Estimated by a model fitted to DFT

With surrogate HSE06, we obtain for C on Zr's site next to interstitial O in monoclinic ZrO2 (P21/c) (remark: shallow levels aren't counted) a (0/2-) defect level above the top of the valence band of 2.26 eV.
With ML-estimated HSE06, we obtain for Be on In's site next to Na on In's site in bixbyite In2O3 (Ia-3) (remark: shallow levels aren't counted) a (1-/2-) defect level above the top of the valence band of 1.84 eV.
With ML-predicted HSE06, we obtain for a F interstitial next to substitutional Sn on the Si site in 4H-SiC (remark: shallow levels aren't counted) a (1+/1-) defect level above the top of the valence band of 0.84 eV.
Calculations on a Na interstitial next to substitutional B on the Hf site in monoclinic HfO2 with ML-predicted HSE06 (remark: shallow levels aren't counted) yield a (2+/1+) defect level above the top of the valence band of 0.36 eV.
With ML-HSE06, we obtain for a vacancy of Al next to a vacancy of Al in wurtzite AlN (P63mc) (remark: shallow levels aren't counted) a (4-/5-) defect level above the top of the valence band of 3.67 eV.
Calculations on substitutional Zn on the B site next to substitutional C on the B site in h-BN with estimated HSE06 (remark: shallow levels aren't counted) yield a (0/1-) defect level above the top of the valence band of 4.86 eV.
Calculations on Sc on Ga's site next to interstitial Fe in wurtzite GaN (P63mc) with estimated HSE06 (remark: shallow levels aren't counted) yield a (1+/0) defect level above the top of the valence band of 2.59 eV.
Calculations on substitutional La on the Ga site next to substitutional Al on the Ga site in monoclinic Ga2O3 with estimated HSE06 (remark: shallow levels aren't counted) yield a (1+/0) defect level above the top of the valence band of 0.6 eV.
Calculations on substitutional Zn on the Si site next to substitutional S on the O site in α-quartz SiO2 with estimated HSE06 (remark: shallow levels aren't counted) yield a (3+/2+) defect level above the top of the valence band of 0.56 eV.
With ML-estimated HSE06, we obtain for substitutional Y on the Si site next to substitutional Ag on the Hf site in hafnon (HfSiO4) (remark: shallow levels aren't counted) a (1+/0) defect level above the top of the valence band of 0.77 eV.